Surrogate-model predictions for possibly hypothetical materials (not calculations)

Calculations on a-Hf0.56Zn0.44O1.56 with ML-r²SCAN+rVV10 (remark: a learned potential made the glass) yield a formation energy of -2.97 eV/atom.

With ML-r²SCAN, we obtain for MgZn4Se5 (space group R-3m, #166) (T/K = 300) an isotopically pure lattice thermal conductivity of 3.5 W/(m K).

Calculations on Pd2AuIn2 (space group Cmc2_1, #36) with ML-r²SCAN yield a plasma frequency of 5.53 eV.

With ML-r²SCAN with HSE06's shift, we obtain for a-Ta0.97La0.03O2.47 (remark: a learned potential made the glass; this method failed a lab check) a predicted Tauc gap of 4.66 eV.

With ML-r²SCAN, we obtain for a NiPd/Al2O3 stack, with 4.5 interfacial O atoms per nm² (remark: a learned potential made the glass) a unrelaxed work of separation of 1.90 J/m².

Calculations on Cd5Be2O7 (space group Cc) with ML-r²SCANh yield a formation energy of -1.66 eV per atom.

Calculations on BiLuO3 (space group Pca21) with ML-r²SCAN+U+rVV10 yield a predicted band gap of 3.06 eV.

With ML-HSE06 + spin-orbit coupling, we obtain for Al0.0625Ga0.9375As0.1875Sb0.8125/In0.1875Ga0.8125As0.5Sb0.5 on InP(001) (remark: this method failed a lab check) a hole barrier from the first layer into the second of 0.21 eV.